Learned estimates of DFT results for real and hypothetical materials:

Hf1 K8 Sb4 in Fd-3m, no. 227 was studied in ML-r2SCAN+rVV10, where its electron band mass equals 1.4 mₑ. the As2 Ru2 Sr1 Zr1 (111) surface in Amm2, no. 38 was studied in ML-r²SCAN, where its surface energy equals 1.2 J/m². Ba1 Ca2 O8 V2 in R-3, no. 148 was studied in ML-r²SCAN, where its direction-averaged phonon thermal conductivity of the isotopically pure crystal at 300 K from the Boltzmann transport equation with r2SCAN equals 2.0 W/m-K. Co migration by the interstitial mechanism in VCoAs in Pnma (path: the easiest) was studied in ML-r2SCAN on a learned potential's paths, where its E<sub>mig</sub> equals 1.1 eV. amorphous Y<sub>2</sub>O<sub>3</sub>-doped SiO<sub>2</sub> (17.6 mol% Y<sub>2</sub>O<sub>3</sub>) was studied in ML-r2SCAN+rVV10 (remark: a learned potential made the glass), where its elastic modulus equals 78 GPa. Within ML-r2SCAN+rVV10 with HSE06 band edges, a F-on-S substitution (F<sub>S</sub>) in barium trisulfide in P-42<sub>1</sub>m, no. 113 (remark: further charges may be stable) is found to have a (1+/0) thermodynamic transition level above the valence band edge of 0.4 eV. Within ML-r2SCAN+rVV10, Ga11H8SN3 in P6322 is found to have a m<sub>h</sub>* of 1.2 mₑ. Within ML-r2SCAN+rVV10, amorphous SnO<sub>2</sub>-doped MgO (7 mol% SnO<sub>2</sub>) (remark: a learned potential made the glass) is found to have a density (d) of 3.4 g/cm3. Within ML-r²SCAN, Hf2 In4 Nb1 Ti1 in P-43m, no. 215 is found to have a ΔH<sub>f</sub> of -0.2 eV/atom. In1 Ni2 O6 Sb1 in R3, no. 146 was studied in ML-r2SCAN+U (remark: without LO-TO splitting), where its ω<sub>max</sub>(Γ) equals 685 cm^-1. B1 La2 Ni6 in P-62m, no. 189 was studied in ML-r²SCAN, where its elastic shear modulus equals 39 GPa. Nb5 Te3 in R-3m, no. 166 was studied in ML-r²SCAN, where its predicted band gap equals 0.0 eV.